Surrogate-model predictions

We ran ML-predicted r2SCAN on P hopping via vacancies in TiSi2 (Fddd) (C54, on Ti's site, paired with a vacancy of Ti) and found that its hopping barrier for long-range diffusion is 3.51 eV.
We ran ML-estimated HSE06 on vacancy-mediated Br_O (V_O partner) in the +3 charge state in β-Ga2O3 and found that its migration barrier is 2.23 eV.
When diffusing As interstitials, q = -1 in SiC (4H) is calculated with ML-predicted r2SCAN, the activation energy for migration is 1.69 eV.
We ran surrogate r2SCAN on Zn_Zr + V_Zr complex carrying total charge -6 in ZrO2 (tetragonal) and found that its migration barrier is 2.55 eV.
We ran ML-estimated r2SCAN on Hf_Y bound to a nearest-neighbour Y vacancy carrying total charge -2 in bixbyite Y2O3 and found that its migration barrier is 3.24 eV.
We ran ML-r2SCAN on interstitial Cr diffusion in InP (F-43m) (zinc-blende, charge +2) and found that its rate-limiting migration barrier is 0.91 eV.
When interstitially diffusing Pd carrying total charge +1 in rhombohedral LaAlO3 is calculated with ML-predicted r2SCAN, the long-range migration barrier is 1.8 eV.
We ran ML-estimated r2SCAN on the +3 state of the Ta interstitial in garnet Y3Al5O12 and found that its long-range migration barrier is 1.43 eV.